| Formula | Symmetry | Method | Result |
|---|---|---|---|
| cubic Sc4Au7Si6 | Im-3m, cubic | ML-DFT (r2SCAN) | volume-specific absorption cross-section σ_abs/V of a small sphere in H₂O (400–700 nm) 11.8 μm²/μm³ |
| tetragonal Ba3HfS5 | I4/mcm, tetragonal | ML-r2SCAN+rVV10 | volume per atom 28.1 Å³ per atom |
| monoclinic Er2CuB4O10 | P21/c, monoclinic | ML-r2SCAN+SOC | conduction-band spin-splitting constant α 0.0000 eV Å |
| monoclinic NaThF5 | C2/c, monoclinic | ML-r2SCAN shifted to the HSE06 gap | photon energy hν at the 1 per micron onset of direct absorption 9.29 eV |
| monoclinic ordered Rb1.5Na1.5AgF7 | Cc, monoclinic | ML-r2SCAN shifted to the HSE06 gap | absorption coefficient at 589 nm from direct transitions 0.1 per μm |
| rhombohedral Y4Rh9Ge5 | R-3m, rhombohedral | ML-DFT (r2SCAN) | Fermi velocity vF (rms) 4.08 ×10⁵ m/s |
| hexagonal Sr3Mn8In4 | P63mc, hexagonal | ML-DFT (r2SCAN) | average speed of sound 2.55 km s⁻¹ |
| hexagonal BTe | P-6m2, hexagonal | ML-r2SCAN+rVV10 and r2SCAN | ΣI_IR 84 km/mol |
| Fe3ZnN | R-3m | ML-DFT (r2SCAN) | electronic density of states at the Fermi level N(EF) 0.506 per eV per atom |
| rhombohedral Zr10Mo2As3Se3 | R3m, rhombohedral | ML-DFT (r2SCAN) | Fermi velocity vF (rms) 2.55 ×10⁵ m/s |
| trigonal Ti4SbSe2S8 | P-3, trigonal | ML-r2SCAN+rVV10 | electronic density of states at the Fermi level N(EF) 0.242 per eV per atom |
| trigonal AgAsO3 | P-31m, trigonal | ML-DD-r2SCANH with spin-orbit coupling | Eg^dir − Eg (DD-r2SCANH) 0.248 eV |
| tetragonal SrGe3 | I4/mmm, tetragonal | ML-DFT (r2SCAN) | light transmittance τv of a 10 nm layer 24.8 % |
| orthorhombic MnIr3Al4 | Pmmm, orthorhombic | ML-DFT (r2SCAN) | ρλ along the most favorable axis 16.2 ×10⁻¹⁶ Ω m² |
| orthorhombic BaYAgS3 | Cmcm, orthorhombic | ML-r2SCAN+rVV10 shifted to the HSE06 gap | RI at 589 nm (along c) 2.56 |
| IrPd2In4 | I4/mmm | ML-DFT (r2SCAN) | imaginary part of the dielectric constant due to interband transitions at 2 eV 9.1 |